Calculated results with some random noise added

Task: estimate the approximate HSE06 result for one Zr atom in place of a host Al atom directly beside the F-on-O substitution in α-Al2O3 [R-3c].
Answer: (+1/0) level measured from the valence band maximum 6.65 eV

Task: estimate the approximate HSE06 result for a nearest-neighbor pair of a vacant O site and F at an O site in hexagonal La2O3 (remark: a level of F_O(0) may be missing).
Answer: E_B (neutral) -0.41 eV

Task: estimate the approximate HSE06 result for the La_Hf-Si_Hf pair in o-HfO2 [Pca21].
Answer: binding energy when E_F lies at mid-gap 0.86 eV

Task: estimate the approximate r2SCAN result for Mn_Cu bound to a nearest-neighbour Cu vacancy in Cu [Fm-3m] (fcc).
Answer: migration barrier (in all three dimensions) 0.94 eV

Task: estimate the approximate HSE06 result for the B_Ga-C_Ga pair in wurtzite GaN.
Answer: complex binding energy, B_Ga(0) + C_Ga(+2) → B_Ga–C_Ga(+2) 0.88 eV

Task: estimate the approximate HSE06 result for a vacancy on the N site beside a C atom occupying a N site in orthorhombic Si2N2O (remark: C_N–v_N(+1) can rearrange into a lower defect; C_N–v_N can rearrange into a lower defect).
Answer: ε(+2/+1) above the valence band maximum 0.38 eV

Task: estimate the approximate r2SCAN result for Sb migration by the interstitial mechanism in LaAlO3 [R-3c] (rhombohedral, charge +1) (remark: r2SCAN's barrier changed by -0.58 eV from the smaller supercell to the larger, so it may not be converged in the cell's size; The lowest form's or the saddle's largest moves, in the smaller cell and then in HSE06, add up to over 0.8 Å, so HSE06's value is less sure).
Answer: long-range migration barrier (in all three dimensions) 2.29 eV

Q: What does approximate HSE06 give for substitutional Si on the In site next to a vacant In site in In0.5Ga0.5As, with In and Ga in alternate (001) planes (the real alloy is mostly random) (remark: v_In can rearrange into a lower defect)?
A: The binding energy in the neutral charge state is 0.33 eV.

Q: What does approximate HSE06 give for the H interstitial and Ge occupying one Y site on neighbouring sites in bixbyite Y2O3?
A: The charge-conserving binding energy for Ge_Y(+1) + H_i(-1) → Ge_Y–H_i(0) is 0.72 eV.

Task: estimate the approximate HSE06 result for C at a site normally held by N adjacent to S substituting for N in cubic BN.
Answer: stabilization energy of the pair in C_N(-1) + S_N(+1) → C_N–S_N(0) 1.11 eV

Task: estimate the approximate HSE06 result for the first-neighbour pair formed by a single C atom replacing Ge and the C_Ge substitutional defect in diamond-cubic Ge.
Answer: fixed-charge binding energy for C_Ge(0) + C_Ge(0) + e⁻ → C_Ge–C_Ge(-1) -1.28 eV

Q: What does approximate r2SCAN give for Re_Ti–V_Ti pair in TiC (rock-salt) (remark: The search reached its limit of time before it had tried every likely hop, so a lower path is likelier than usual; The C atoms round a vacancy of Ti can bond to each other in many ways, of which a search meets only some)?
A: The kinetic barrier to long-range diffusion (in all three dimensions) is 4.84 eV.

Q: What does approximate HSE06 give for a S atom occupying a C site next to interstitial F in 4H-SiC [P63mc]?
A: The (0/-1) level measured from the valence band maximum is 3.23 eV.

Q: What does approximate HSE06 give for In on the Si site next to P in place of one Si atom in diamond cubic Si [Fd-3m]?
A: The energy released by the reaction In_Si(-1) + P_Si(+1) → In_Si–P_Si(0) is 1.07 eV.

Q: What does approximate HSE06 give for the Y_Ca-Y_Ca complex in fluorite CaF2 (remark: the host may rearrange around Y_Ca–Y_Ca(-1); the host may rearrange around Y_Ca(-1))?
A: The fixed-charge binding energy for Y_Ca(-1) + Y_Ca(0) → Y_Ca–Y_Ca(-1) is 0.74 eV.

Q: What does approximate HSE06 give for interstitial H next to Ti at a site normally held by Si in β-Si3N4 [P63/m]?
A: The binding energy (positive if they attract) (Ti_Si(0) + H_i(-1) → Ti_Si–H_i(-1)) is 0.93 eV.